Task: estimate the ML-DFT (r2SCAN) result for Rb2AuSn3 (P63/mmc).
Answer: volume per atom 35.6 Å³/atom

Q: What does ML-r2SCAN+rVV10 give for Y7In3N2 (Cmmm)?
A: The volume per atom is 23.2 Å³/atom.